These calculated values have been blurred a little, so none is exact

## AlN, interstitial P atom in charge state -1, wurtzite
approximate HSE06 results
rate-limiting migration barrier (in all three dimensions): 1.66 eV

## wurtzite GaN, iron on the gallium site paired with interstitial beryllium
approximate HSE06 results
binding energy of the complex formed via Fe_Ga(0) + Be_i(+2) → Fe_Ga–Be_i(+2): 0.43 eV

## 2H-WSe2 in P63/mmc, nearest-neighbor pair of oxygen replacing a selenium atom and chlorine in place of one selenium atom
approximate HSE06 results
binding energy (positive if they attract) (Cl_Se(+1) + O_Se(0) → Cl_Se–O_Se(+1)): 0.32 eV

## β-Ga2O3 in C2/m, Ge on Ga's site next to Sn on Ga's site
approximate HSE06 results
remark: at or just beyond a band edge in HSE06
thermodynamic charge transition level (+2/0) from the valence band: 3.88 eV